Machine-learning estimates, not calculations

{"formula": "P-31m PbSb2O6(10-12) on Pbca PdS2(001)", "xc": "ML-predicted r²SCAN+rVV10", "work of interfacial separation [J m-2]": 0.42}
{"formula": "tetragonal Ta3B2 (111) covered by cubic HfN (100)", "xc": "ML-predicted r²SCAN+rVV10", "work of interfacial separation [J m-2]": 2.93}
{"formula": "cubic ZnS (111)A covered by fcc Cu (111)", "xc": "ML-predicted r²SCAN+rVV10", "remark": "this method failed a lab check: work of separation", "work of interfacial separation [J m-2]": 1.19}
{"formula": "pyrite-type PdAs2 (110) covered by pyrite-type CuS2 (110)", "xc": "ML-predicted r²SCAN+rVV10", "work of interfacial separation [J m-2]": 1.73}
{"formula": "trigonal Co2AlSi2 (01-11) covered by cubic MgPd (111)", "xc": "ML-predicted r²SCAN+rVV10", "work of interfacial separation [J m-2]": 2.76}
{"formula": "rhombohedral KHoS2 (10-14) covered by TaN (10-10) (P-6m2)", "xc": "ML-predicted r²SCAN+rVV10", "remark": "this method failed a lab check: work of separation", "work of interfacial separation [J m-2]": 0.76}
{"formula": "hexagonal LiO (11-20) covered by B2 YAg (100)", "xc": "ML-predicted r²SCAN+rVV10", "remark": "this method failed a lab check: work of separation", "work of interfacial separation [J m-2]": 6.77}
{"formula": "TaN (10-10) (P-6m2) covered by tetragonal FePd (101)", "xc": "ML-predicted r²SCAN+rVV10", "work of interfacial separation [J m-2]": 2.2}
{"formula": "cubic GaN (111)A covered by orthorhombic SrZnO2 (001)", "xc": "ML-predicted r²SCAN+rVV10", "work of interfacial separation [J m-2]": 2.71}
{"formula": "hexagonal Co (10-10) covered by orthorhombic CrB (021)", "xc": "ML-predicted r²SCAN+rVV10", "work of interfacial separation [J m-2]": 5.89}
{"formula": "cubic AgBr (110) covered by 1T-PtTe2 (0001)", "xc": "ML-predicted r²SCAN+rVV10", "remark": "this method failed a lab check: work of separation", "work of interfacial separation [J m-2]": 0.43}
{"formula": "tetragonal NbP (101) covered by η′-Cu6Sn5 (001)", "xc": "ML-predicted r²SCAN+rVV10", "work of interfacial separation [J m-2]": 2.5}
{"formula": "cubic NaBr (100) covered by orthorhombic Cu2SnTe3 (010)", "xc": "ML-predicted r²SCAN+rVV10", "remark": "this method failed a lab check: work of separation", "work of interfacial separation [J m-2]": 0.21}
{"formula": "cubic PbS (100) covered by orthorhombic IrSi (101)", "xc": "ML-predicted r²SCAN+rVV10", "remark": "this method failed a lab check: work of separation", "work of interfacial separation [J m-2]": 1.31}
{"formula": "trigonal SrMg2Sb2 (0001) covered by antifluorite Li2O (111)", "xc": "ML-predicted r²SCAN+rVV10", "work of interfacial separation [J m-2]": 0.66}
{"formula": "C2/c SrGa4O7(100) on R-3m Ba3P2O8(0001)", "xc": "ML-predicted r²SCAN+rVV10", "work of interfacial separation [J m-2]": 1.4}
{"formula": "P63/mmc ZrNi3(10-10) on I41/amd Sn(100)", "xc": "ML-predicted r²SCAN+rVV10", "work of interfacial separation [J m-2]": 2.89}
{"formula": "PbFCl-type BaHBr (001) covered by trirutile ZnSb2O6 (100)", "xc": "ML-predicted r²SCAN+rVV10", "work of interfacial separation [J m-2]": 0.73}
{"formula": "P-3m1 PtSe2(0001) on Imm2 SrSi6N8(110)", "xc": "ML-predicted r²SCAN+rVV10", "remark": "this method failed a lab check: work of separation", "work of interfacial separation [J m-2]": 0.48}
{"formula": "interface between Co (0001) and MoB (110)", "xc": "ML-predicted r²SCAN+rVV10", "remark": "this method has passed no lab check, and failed one on pairs that react", "work of separation (WoS) [J m-2]": 4.13}
{"formula": "Fm-3m Cu(110) on P63/mmc MnAs(10-11)", "xc": "ML-predicted r²SCAN+rVV10", "work of interfacial separation [J m-2]": 2.34}
{"formula": "cubic Ge (111) covered by cubic Cs2PtCl6 (110)", "xc": "ML-predicted r²SCAN+rVV10", "work of interfacial separation [J m-2]": 0.48}
{"formula": "orthorhombic Mg2SiO4 (100) covered by body-centered tetragonal In (101)", "xc": "ML-predicted r²SCAN+rVV10", "remark": "this method failed a lab check: work of separation", "work of interfacial separation [J m-2]": 0.65}
{"formula": "hexagonal WSe2 (0001) covered by MAX-phase Ti2GaN (10-10)", "xc": "ML-predicted r²SCAN+rVV10", "remark": "this method failed a lab check: work of separation", "work of interfacial separation [J m-2]": 0.47}